Compound & Method & Remark & Result \\
\hline
LaScO3–La0.5Bi0.5Al0.25Sc0.75O3 heterointerface, pseudomorphic on CaZrO3(001) & an ML model of a dielectric-dependent hybrid+SOC & this method failed a lab check & band offset CBM(La0.5Bi0.5Al0.25Sc0.75O3) − CBM(LaScO3) -1.70 eV \\
La0.5Y0.5AlO3/KNbO3 on SrTiO3(001) & an ML model of a dielectric-dependent hybrid+SOC & this method failed a lab check & band offset CBM(KNbO3) − CBM(La0.5Y0.5AlO3) -3.65 eV \\
PbSnO3–BaHfxSn1−xO3 (x = 0.5) heterointerface, pseudomorphic on SrHfO3(001) & an ML model of a dielectric-dependent hybrid+SOC & this method failed a lab check & band offset CBM(BaHf0.5Sn0.5O3) − CBM(PbSnO3) 2.82 eV \\
BaxSr1−xTiO3 (x = 0.5)–KxAg1−xNbO3 (x = 0.5) heterointerface, pseudomorphic on KTa0.25Sb0.75O3(001) & an ML model of a dielectric-dependent hybrid+SOC & this method failed a lab check & band offset CBM(K0.5Ag0.5NbO3) − CBM(Ba0.5Sr0.5TiO3) -0.47 eV \\
Sr0.5Pb0.5HfO3/La0.5Y0.5ScO3 on La0.5Bi0.5ScO3(001) & an ML model of a dielectric-dependent hybrid+SOC & this method failed a lab check & band offset CBM(La0.5Y0.5ScO3) − CBM(Sr0.5Pb0.5HfO3) 1.41 eV \\
LaScO3–CaSnO3 heterointerface, pseudomorphic on YLuO3(001) & an ML model of a dielectric-dependent hybrid+SOC & this method failed a lab check & band offset CBM(CaSnO3) − CBM(LaScO3) -2.38 eV \\
β-Al0.5In0.25Ga1.25O3–β-Al1.5In0.25Ga0.25O3 heterointerface, pseudomorphic on β-Ga2O3(010) & an ML model of a dielectric-dependent hybrid+SOC & this method failed a lab check & band offset CBM(β-Al1.5In0.25Ga0.25O3) − CBM(β-Al0.5In0.25Ga1.25O3) 0.74 eV \\
SrxCa1−xSnO3 (x = 0.5)–PbTiO3 heterointerface, pseudomorphic on LaGaO3(001) & an ML model of a dielectric-dependent hybrid+SOC & this method failed a lab check & band offset CBM(PbTiO3) − CBM(Sr0.5Ca0.5SnO3) -0.74 eV \\
PbSnO3–YInO3 heterointerface, pseudomorphic on SrHfO3(001) & an ML model of a dielectric-dependent hybrid+SOC & this method failed a lab check & band offset CBM(YInO3) − CBM(PbSnO3) 1.23 eV \\
K0.5Ag0.5Nb0.75Sb0.25O3–KTaO3 heterointerface, pseudomorphic on PbZr0.5Sn0.5O3(001) & an ML model of a dielectric-dependent hybrid+SOC & this method failed a lab check & band offset CBM(KTaO3) − CBM(K0.5Ag0.5Nb0.75Sb0.25O3) 0.49 eV \\
AgTaO3–PbHfxTi1−xO3 (x = 0.25) heterointerface, pseudomorphic on SrGeO3(001) & an ML model of a dielectric-dependent hybrid+SOC & this method failed a lab check & band offset CBM(PbHf0.25Ti0.75O3) − CBM(AgTaO3) -0.31 eV \\
β-Al0.75In0.25GaO3/β-Al1.25In0.25Ga0.5O3 on β-Al0.75In0.25GaO3(−201) & an ML model of a dielectric-dependent hybrid+SOC & this method failed a lab check & band offset CBM(β-Al1.25In0.25Ga0.5O3) − CBM(β-Al0.75In0.25GaO3) 0.25 eV \\
PbZrO3/Sr0.5Pb0.5TiO3 on SrTiO3(001) & an ML model of a dielectric-dependent hybrid+SOC & this method failed a lab check & band offset CBM(Sr0.5Pb0.5TiO3) − CBM(PbZrO3) -0.54 eV \\
β-In0.5Ga1.5O3/β-AlIn0.5Ga0.5O3 on β-Ga2O3(010) & an ML model of a dielectric-dependent hybrid+SOC & this method failed a lab check & band offset CBM(β-AlIn0.5Ga0.5O3) − CBM(β-In0.5Ga1.5O3) 0.54 eV \\
β-(InxGa1−x)2O3 (x = 0.25)–β-AlInxGa1−xO3 (x = 0.5) heterointerface, pseudomorphic on β-Al0.25Ga1.75O3(−201) & an ML model of a dielectric-dependent hybrid+SOC & this method failed a lab check & band offset CBM(β-AlIn0.5Ga0.5O3) − CBM(β-In0.5Ga1.5O3) 0.45 eV \\
PbTiO3–KNbO3 heterointerface, pseudomorphic on LaAl0.75Sc0.25O3(001) & an ML model of a dielectric-dependent hybrid+SOC & this method failed a lab check & band offset CBM(KNbO3) − CBM(PbTiO3) -0.57 eV \\